amorphous SiO2/HfO2 stack with a layer of actinium oxide at a cation areal density of 3.6×10¹⁴ cm⁻²
functional: ML-DFT (r2SCAN)
remark: a learned potential made the glass; this method failed a lab check; the HfO2 is largely crystalline
change in threshold voltage: -0.599 V